# Properties predicted by machine learning for real and hypothetical materials (not simulated directly)

[ML-r²SCAN+rVV10 with HSE06 band edges] Ir (111)/1L-InSe junction (remark: this method failed a lab check): Schottky barrier to the conduction band = 0.55 eV